Neural-network predictions for known or invented materials (not calculations).

| Formula | Theory | Energy per unit area to separate the interface into unrelaxed slabs [J m-2] |
|---|---|---|
| ZrSiS contact to MoSSe monolayer (S side down) | ML-r²SCAN+rVV10 | 0.31 |
| monolayer WS2 on Cu(110) | ML-r²SCAN+rVV10 | 0.97 |
| Ti$_2$CCl$_2$ contact to WS$_2$ monolayer | ML-r²SCAN+rVV10 | 0.30 |
| Ag(100) contact to ZrSe$_3$ monolayer | ML-r²SCAN+rVV10 | 1.18 |
| HfSiS contact to MoSSe monolayer (S side down) | ML-r²SCAN+rVV10 | 0.30 |
| Nb$_2$CS$_2$ contact to h-BN monolayer | ML-r²SCAN+rVV10 | 0.30 |
| Cu$_3$Au(111) contact to SnS$_2$ monolayer | ML-r²SCAN+rVV10 | 1.33 |
| TiN(100) contact to SnS$_2$ monolayer | ML-r²SCAN+rVV10 | 1.21 |
| Os(0001) contact to Bi$_2$Se$_3$ monolayer | ML-r²SCAN+rVV10 | 2.55 |
| Bi(0001) contact to PbI$_2$ monolayer | ML-r²SCAN+rVV10 | 0.21 |
| W(110) contact to ZrSe$_2$ monolayer | ML-r²SCAN+rVV10 | 1.82 |
| Mo(111) contact to h-BN monolayer | ML-r²SCAN+rVV10 | 0.52 |
| TaS$_2$ contact to MoSi$_2$N$_4$ monolayer | ML-r²SCAN+rVV10 | 0.32 |
| PdTe$_2$ contact to ZrSe$_2$ monolayer | ML-r²SCAN+rVV10 | 0.27 |
| monolayer MoSSe (S side down) on Ti(10-11) | ML-r²SCAN+rVV10 | 4.20 |
| 1T-TaSe$_2$ contact to WSi$_2$N$_4$ monolayer | ML-r²SCAN+rVV10 | 0.31 |
| TiN(100) contact to WSSe monolayer (S side down) | ML-r²SCAN+rVV10 | 0.69 |
| VTe$_2$ contact to PtSe$_2$ monolayer | ML-r²SCAN+rVV10 | 0.29 |
| Ru(10$\bar{1}$1) contact to Sb$_2$Te$_3$ monolayer | ML-r²SCAN+rVV10 | 3.01 |
| Sb(01$\bar{1}$2) contact to PtSe$_2$ monolayer | ML-r²SCAN+rVV10 | 0.39 |
| monolayer WSSe (Se side down) on Y(0001) | ML-r²SCAN+rVV10 | 1.45 |
| monolayer ZrS3 on Zn(0001) | ML-r²SCAN+rVV10 | 0.42 |
| Mg(0001) contact to ZrSe$_2$ monolayer | ML-r²SCAN+rVV10 | 0.76 |
| TiC(100) contact to WSSe monolayer (S side down) | ML-r²SCAN+rVV10 | 0.43 |